These calculated values have been blurred a little, so none is exact

crystal; system; functional; result
baddeleyite-type HfO₂; (Hᵢ + Zr_Hf) complex; approximate hybrid DFT (HSE06); binding energy (positive if they attract) (Zr_Hf(0) + H_i(-1) → Zr_Hf–H_i(-1)) 0.11 eV
sapphire (Al₂O₃); (v_Al + F_O) complex; approximate hybrid DFT (HSE06); transition level above valence band (0/-1) 1.42 eV